Surrogate-model predictions

## HfB12(110) on Cu2O(110)
estimated r2SCAN+rVV10 results
remark: this method failed a lab check: work of separation
work of interfacial separation: 2.66 J/m^2

## SrNbO3(010) on SrO(100)
estimated r2SCAN+rVV10 results
remark: this method failed a lab check: work of separation
work of interfacial separation: 1.48 J/m^2

## SrS2(001) on NaRhO2(10-14)
estimated r2SCAN+rVV10 results
work of interfacial separation: 1.04 J/m^2

## SrSi6N8(100) on CdAs2O6(10-10)
estimated r2SCAN+rVV10 results
work of interfacial separation: 3.07 J/m^2

## ThTe(110) on Bi2In4S9(100)
estimated r2SCAN+rVV10 results
remark: this method failed a lab check: work of separation
work of interfacial separation: 1.32 J/m^2

## Co(0001) on top of V-terminated A15-structured V3Si(111)
estimated r2SCAN+rVV10 results
remark: this method has passed no lab check, and failed one on pairs that react
work of separation (WoS): 4.38 J/m^2

## I4/mmm Pt2Si(101) on P42/mnm RuO2(101)
estimated r2SCAN+rVV10 results
work of interfacial separation: 1.43 J/m^2

## Pd7Se2(001) on Co2MnGa(110)
estimated r2SCAN+rVV10 results
work of interfacial separation: 3.05 J/m^2

## Fe(100) on HfH2(101)
estimated r2SCAN+rVV10 results
work of interfacial separation: 3.73 J/m^2

## Fe(110) on Sr(10-10)
estimated r2SCAN+rVV10 results
work of interfacial separation: 2.31 J/m^2

## InGaAs2(112) [zincblende (110)] on Ba2ZnO3(001)
estimated r2SCAN+rVV10 results
work of interfacial separation: 1.3 J/m^2

## Gd2BiO2(001) on TaNi2(001)
estimated r2SCAN+rVV10 results
work of interfacial separation: 2.7 J/m^2